Estimates, from a fitted model

# ML-estimated formation enthalpy [eV per atom]; ML-estimated heat conductivity [W/(m K)]; ML-estimated atomic volume Ω [Å³]; ML-estimated incompressibility [GPa]; ML-estimated Debye temperature [K]
CoMn3N | -0.28, 14, 11.32, 150, 473
TiPd2Si | -0.75, 8, 14.40, 160, 261
Tl₂Ge | 0.08, 12, 26.6, 37, 108
SI | 0.05, 1.4, 34.6, 9, 117
Ir₁₇La₂ | -0.18, 20, 16.24, 250, 288
iridium(III) selenide (Ir₂Se₃) | -0.37, 6.8, 18.23, 130, 281
Zr₀.₇₄Y₀.₂₆O₁.₈₉₃ | -3.84, 2.4, 12.15, 170, 558
V₃Sb₇ | -0.15, 3.2, 20.8, 80, 239
Ag₃ScS₃ | -0.83, 0.49, 19.63, 64, 209
BiSBr₀.₁₉Cl₀.₈₁ [#62] | -0.68, 0.78, 25.6, 31, 163
Ni₂FGa | -0.99, 29, 11.62, 130, 321
SmNaF₄ | -3.99, 3.9, 13.31, 70, 359
Al₉Mn₃Hf | -0.30, 13, 15.00, 120, 506
NdLiCs₂Cl₆ | -2.49, 0.63, 29.7, 22, 191
NiH₆SO₇ | -1.24, 2.5, 8.62, 41, 465
Tb2Re2Te2O13 | -2.15, 1.7, 14.29, 62, 276
InK₂CsAs₂O₈ | -1.94, 1.7, 16.43, 44, 309
Cu₁₃Zr | -0.04, 56, 12.41, 140, 329
FePd₂As | -0.31, 8, 14.34, 140, 217
VPO [#122] | -1.65, 6.1, 11.81, 170, 575
TiSn2 | -0.34, 27, 20.8, 90, 309
GaNa₃H₆ | -0.18, 2.3, 12.68, 19, 376
niobium dinitride (NbN₂) | -0.73, 31, 9.64, 340, 710
FeZrCsO₄ | -2.63, 2.5, 17.16, 68, 341
La2AlAs9 | -0.67, 1.4, 23.6, 56, 270
MgP₂O₆ | -2.73, 5.5, 11.58, 76, 616
Te5Br22O4 | -0.42, 0.72, 32.5, 9, 113
Lu7S | -0.55, 6.5, 27.1, 58, 186
Zr₃P | -0.98, 3.8, 19.79, 130, 306
PH₄GaTe₂O₈ [#150] | -1.44, 1.3, 11.77, 39, 317
KGeF₅ | -2.88, 2.0, 14.90, 21, 258
SbS₂ | -0.25, 2.0, 23.6, 29, 218